Estimated by a model fitted to DFT

TbHg (100) on a Rb2O (100) substrate by ML-predicted r2SCAN+rVV10 (remark: this method failed a lab check: work of separation) → work of separation 0.95 J/m2
VTc (100) on a Cu2ZnGeTe4 (001) substrate by ML-predicted r2SCAN+rVV10 (remark: this method failed a lab check: work of separation) → work of separation 3.02 J/m2
Cmcm Hf3AlN(010) on P-3m1 Sc2C(0001) by ML-predicted r2SCAN+rVV10 → work of separation 2.87 J/m2
NbP (001) on a SiC (110) (F-43m) substrate by ML-predicted r2SCAN+rVV10 (remark: this method failed a lab check: work of separation) → work of separation 3.85 J/m2
V3B4 (112) on a Zr2Ni (211) substrate by ML-predicted r2SCAN+rVV10 → work of separation 4.43 J/m2
body-centered cubic W (110) on an InBO3 (10-11) substrate by ML-predicted r2SCAN+rVV10 (remark: this method failed a lab check: work of separation) → work of separation 1.61 J/m2
SrMg (100) on a Cu (111) substrate by ML-predicted r2SCAN+rVV10 → work of separation 2.13 J/m2
SrRuO3 (100) on a HfB2 (0001) substrate by ML-predicted r2SCAN+rVV10 → work of separation 4.22 J/m2
Ta2AlC (0001) on a RuGa2 (001) substrate by ML-predicted r2SCAN+rVV10 (remark: this method failed a lab check: work of separation) → work of separation 4.72 J/m2
NbP (103) on a Cu (100) substrate by ML-predicted r2SCAN+rVV10 → work of separation 2.87 J/m2
NbIr3 (100) on a MoP (0001) substrate by ML-predicted r2SCAN+rVV10 → work of separation 6.15 J/m2
SrTl (110) on a Sc2C (10-10) substrate by ML-predicted r2SCAN+rVV10 → work of separation 1.6 J/m2
Li3P (0001) on a ThS2 (001) substrate by ML-predicted r2SCAN+rVV10 → work of separation 1.21 J/m2
TiSe (10-10) on a WN (0001) substrate by ML-predicted r2SCAN+rVV10 → work of separation 3.24 J/m2
CsCl (100) on a PtP2 (100) substrate by ML-predicted r2SCAN+rVV10 → work of separation 0.6 J/m2
TiH2 (101) on a TaAs (101) substrate by ML-predicted r2SCAN+rVV10 → work of separation 2.04 J/m2
SrMg (110) on a MoSe2 (0001) substrate by ML-predicted r2SCAN+rVV10 (remark: this method failed a lab check: work of separation) → work of separation 0.88 J/m2
Ta5N6 (0001) on a PrB6 (111) substrate by ML-predicted r2SCAN+rVV10 → work of separation 2.2 J/m2
Pt2Ge (10-11) on a MnGa (001) substrate by ML-predicted r2SCAN+rVV10 → work of separation 3.94 J/m2
V(110) on TiSi2(001) (C54 structure) by ML-predicted r2SCAN+rVV10 (remark: this method has passed no lab check, and failed one on pairs that react) → work of separation 4.94 J/m2
PdAs2 (111) on a Na3P (0001) substrate by ML-predicted r2SCAN+rVV10 (remark: this method failed a lab check: work of separation) → work of separation 1.27 J/m2
Cu (100) on a Na (100) substrate by ML-predicted r2SCAN+rVV10 → work of separation 1.16 J/m2
NiAl (110) on a Ni3Se2 (10-11) substrate by ML-predicted r2SCAN+rVV10 → work of separation 1.81 J/m2
K3AuO (100) on a Rb2TeCl6 (100) substrate by ML-predicted r2SCAN+rVV10 → work of separation 0.56 J/m2